Values estimated by a neural network for materials that may not exist (not first-principles results).

Compound, Symmetry, Case, Method, Remark, Trap level E_t − E_v (+/0) [eV]
MgCd2Se3, "Cc, no. 9", substitutional Cl on the Se site, ML-r2SCAN+rVV10 with HSE06 band edges, further charges may be stable, 2.18
Sr2In2O5, "Ima2, no. 46", substitutional C on the O site, ML-HSE, further charges may be stable, 1.62
Ba2Si2Te, "I-42d, no. 122", Te on the Ba site, ML-HSE, further charges may be stable, 0.43
AuGeAs, "C2, no. 5", substitutional O on the As site, ML-HSE, further charges may be stable, 0.37
CaSb2S6, "P-31m, no. 162", S self-interstitial, ML-DD-RSH-CAM, further charges may be stable, 1.15
P2S3, P-1, P vacancy, ML-r2SCAN+rVV10 with HSE06 band edges, further charges may be stable, 0.74
KAg3Se2, "Fd-3m, no. 227", substitutional Tb on the K site, ML-r2SCAN with HSE06 band edges, further charges may be stable; 4f levels left out, 1.44
KNb3O8, Cmcm, Br on O's site, ML-r2SCAN with HSE06 band edges, further charges may be stable, 3.65
MgAs2O6, C2/c, interstitial O, ML-HSE, further charges may be stable, 1.74
Sr3IrO6, "P21/c, no. 14", substitutional Tm on the Sr site, ML-r2SCAN+rVV10 with HSE06 band edges, further charges may be stable; 4f levels left out, 1.80
RbPt2S3, "R-3m, no. 166", substitutional F on the S site, ML-r2SCAN with HSE06 band edges, further charges may be stable, 0.95
In3GaSb4, P-43m, interstitial In, ML-r2SCAN+rVV10 with HSE06 band edges, further charges may be stable, 0.35
ordered Mg0.75Zn0.25O, "Cm, no. 8", substitutional N on the O site, ML-r2SCAN with HSE06 band edges, further charges may be stable, 0.92
Li6La2MgGeO10, P21/c, F on O's site, ML-r2SCAN with HSE06 band edges, further charges may be stable, 2.75
scandium orthotantalate (ScTaO4), "P2/c, no. 13", Sc self-interstitial, ML-r2SCAN with HSE06 band edges, further charges may be stable, 4.92
TlIn3Ag4S8, "P42/m, no. 84", In self-interstitial, ML-HSE, further charges may be stable, 1.12
CuHg2InS4, Pmn21, Rh on Cu's site, ML-r2SCAN with HSE06 band edges, further charges may be stable, 0.70
magnesium tetraphosphide (MgP4), "P21/c, no. 14", P self-interstitial, ML-r2SCAN with HSE06 band edges, further charges may be stable, 0.63
Ta2Pt3Se8, "Pbam, no. 55", H in an interstitial position, ML-r2SCAN with HSE06 band edges, further charges may be stable, 0.99
Cu6TaNbSe8, F-43m, Cr on Nb's site, ML-r2SCAN with HSE06 band edges, further charges may be stable, 0.45
wurtz-kesterite Ag2CdSnS4, -, substitutional In on the Cd site, ML-HSE, further charges may be stable, 1.57
MoTeO6, "R-3, no. 148", O vacancy, ML-DD-RSH-CAM, further charges may be stable, 3.21
La4Hf3O12, "P-1, no. 2", O vacancy, ML-r2SCAN with HSE06 band edges, further charges may be stable, 4.32
NaCaLuH6, P-6, interstitial Ca, ML-r2SCAN with HSE06 band edges, further charges may be stable, 3.77
Sr2NbN3, "C2/c, no. 15", N vacancy, ML-HSE, further charges may be stable, 2.52
BaSc2S4, "C2/m, no. 12", substitutional Cl on the S site, ML-r2SCAN+rVV10 with HSE06 band edges, further charges may be stable, 2.30
TlCuZn12S14, "P1, no. 1", Tl on the Cu site, ML-r2SCAN with HSE06 band edges, further charges may be stable, 1.33
Ag2VO2(AsO4), "P-1, no. 2", H in an interstitial position, ML-HSE, further charges may be stable, 1.65
ordered In0.75Al0.25P, "P-43m, no. 215", substitutional Si on the Al site, ML-HSE, further charges may be stable, 2.01
Ba2GaNbO6, "Fm-3m, no. 225", substitutional Sn on the Ga site, ML-HSE, further charges may be stable, 4.24
diniobium pentoxide (Nb2O5), "P41212, no. 92", substitutional N on the O site, ML-r2SCAN with HSE06 band edges, further charges may be stable, 1.33
Hf3Sn2Se8, "C2/m, no. 12", Se vacancy, ML-DD-RSH-CAM, further charges may be stable, 1.03